compound; symmetry; case; functional; isochoric heat capacity [MJ/(m³ K)]
monoclinic As2 K2 S7 Sm1; C2; T = 300 K; ML-r²SCAN+rVV10; 1.41
rhombohedral Cr3 Ga1 Se8 Ti1; R3m; T = 300 K; ML-r²SCAN; 1.77
monoclinic As6 In5 Y1; Cm; T = 300 K; ML-r²SCAN+rVV10; 1.41
hexagonal F3 Ni1 Tl1; P63/mmc; T = 300 K; ML-r²SCAN+U; 2.63
orthorhombic O16 Sn7 Th1; Immm; T = 300 K; ML-r²SCAN; 2.47
NaScTe2; F-43m; at 300 K; ML-r²SCAN; 1.35
trigonal Cd1 Mn1 O6 Te1; P-31c; T = 300 K; ML-r²SCAN+U; 2.52
triclinic O3 Pb2 Ra1 Se2 Zn1; P-1; T = 300 K; ML-r²SCAN; 1.63
monoclinic Pb1 S6 Ti2; C2/m; T = 300 K; ML-r²SCAN+rVV10; 1.72
rhombohedral K1 O3 Pd2; R-3m; T = 300 K; ML-r²SCAN; 2.07
monoclinic Al5 P1 Sb2 Se3; C2/c; T = 300 K; ML-r²SCAN; 1.39
hexagonal Cu1 S2 Y1; P63/mmc; T = 300 K; ML-r²SCAN; 1.76